The following values are all machine-learning estimates of the named functional's results, rather than calculations or measurements. Some random noise has been added.

As for In on a host lattice site sitting between the Yb film and the Si(001) surface (remark: an idealized interface), the dopant segregation energy (positive if the dopant prefers the semiconductor interior to every interface site) with ML-predicted r2SCAN comes out at -1.7 eV.
With ML-predicted r2SCAN, the relaxed work of separation for the Ti(0001)/Al-ended Ti2AlC(0001) (211 MAX structure) interface after the addition of 5.3 atoms of C per square nanometre (remark: not checked against measurements) is 2.9 J/m².
In this work, the pair dissociation energy (energy needed to split the neutral pair into isolated neutral defects) for an extra Mo atom between lattice sites adjacent to interstitial F in hafnon, HfSiO4 at the ML-predicted HSE06 level is 5.52 eV.
For the Zn_i defect placed at the Pt-on-Si(111) interface (remark: an idealized interface), ML-predicted r2SCAN gives the bulk-to-interface segregation energy as -3.60 eV.
The entry for Be on a host lattice site in the interfacial region of ZrZn (relaxed from COD 1540230)/Ge(110) (remark: an idealized interface) records the ML-predicted r2SCAN dopant segregation energy (best interface site relative to the semiconductor interior, negative if the interface is preferred) as -1.4 eV.
We consider one N atom in an interstitial position and an interstitial Nb atom on neighbouring sites in ZrSiO4 (I41/amd), for which the ML-predicted HSE06 pair dissociation energy (energy needed to split the neutral pair into isolated neutral defects) is 5.1 eV.
The short answer is that the ML-predicted HSE06 defect-defect binding energy for Zn on the Ge sublattice adjacent to Co at an interstitial site in germanium (remark: all defects neutral) is 1.2 eV.
The table lists the ML-predicted r2SCAN interfacial dopant segregation energy for the Zn_i defect at the junction of amorphous Sc2O3 and Si3Ge(001) (remark: an idealized interface; a learned potential made the glass) as about -1.7 eV.
In ML-predicted r2SCAN, the interface segregation energy (lowest-energy interface site minus semiconductor bulk site) associated with a single Mn interstitial at the junction of CoSi2 and Ge(111) (remark: an idealized interface) is -3.2 eV.
Property: work of separation (relaxed, with the impurity staying on whichever surface gives the lower energy); system: Ir(111) bonded to CaSnO3(001) (orthorhombic perovskite structure) with an amount of B equivalent to 0.57 ML in between (remark: not checked against measurements); ML-predicted r2SCAN value: about 3.0 J/m².
ML-predicted HSE06 puts the binding energy for a pair of adjacent defects in Ge (Fd-3m) comprising a single C atom replacing Ge and Ni at an interstitial site (remark: all defects neutral) at about 0.2 eV.
The ML-predicted HSE06 data give the pair binding energy (energy of the isolated neutral defects minus that of the neutral pair) for the first-neighbour pair formed by substitutional Zr on the Si site and Zr substituting for Si in SiGe (F-43m) as 0.91 eV.
Evaluating the binding energy (drop in energy from two distant neutral defects to one neutral pair) for Se on the P sublattice adjacent to Pd occupying one Ga site in zinc-blende GaP with ML-predicted HSE06 gives 0.8 eV.
Result for Ge occupying one Si site at the junction of NbN and Si(001) (remark: an idealized interface), ML-predicted r2SCAN level, segregation energy (final minus initial energy as the dopant leaves the semiconductor interior for the best interface site): -0.3 eV.
Checked the ML-predicted r2SCAN solute segregation energy (energy with the dopant at its preferred interface site less that with it in the semiconductor) for Al occupying one Si site at the interface that Si(110) forms with ErSi (remark: an idealized interface) and got -0.4 eV.
Estimated impurity-modified work of separation for the Ir(111)-on-RuO2(101) (rutile structure) interface carrying H at 3/4 monolayer coverage (remark: this method has passed no lab check, and failed one on pairs that react) (ML-predicted r2SCAN+rVV10): 1.55 J/m².
The ML-predicted HSE06 data give the attachment energy (one extra neutral interstitial joining a neutral cluster, positive if bound) for the F interstitial held at the In4V complex in silicon as 1.91 eV.
Turning to the defect in Si (Fd-3m) made by adding an extra Au atom between lattice sites to the vacancy-centred S2V cluster, the ML-predicted HSE06 trap binding energy (last interstitial only, all species neutral, positive if trapped) amounts to 3.6 eV.
